ML estimates (not first-principles results).

We ran ML-r²SCAN with HSE06 band edges on Nd on Mo's site in SmMoO4Br (space group P-1) (remark: further charges may be stable; 4f levels left out) and found that its trap level Et − Ev (0/-1) is 1.0 eV.

When amorphous Si65Co26Nb9 is calculated with ML-DFT (r2SCAN) (remark: a learned potential made the glass; the modulus is about 15% above a fully relaxed glass's), the modulus of elasticity is 156 GPa.

When Ba2RuRhGa6 (space group #71) is calculated with ML-DFT (r2SCAN), the ωp is 2.2 eV.

When Fe2OsBe2Si3 (space group I-4) is calculated with ML-DFT (r2SCAN), the ωp is 1.9 eV.

When Ti3C2Cl2/α-In2Se3 monolayer (tetrahedral In down) is calculated with ML-r²SCAN+rVV10 with HSE06 band edges (remark: this method failed a lab check), the Schottky barrier Φn is 0.6 eV.

We ran ML-r²SCAN+rVV10 with HSE06 band edges on orthorhombic BeSiN2(010) with an orthorhombic TlF(100) overlayer and found that its valence band offset of TlF with respect to BeSiN2 is 0.6 eV.

We ran ML-DFT (r2SCAN) on Y2CuS (space group #63) and found that its K0 is 83 GPa.

When BaCaZnP2 (space group #36) is calculated with ML-hybrid DFT (HSE06), the estimated band-gap energy is 1.0 eV.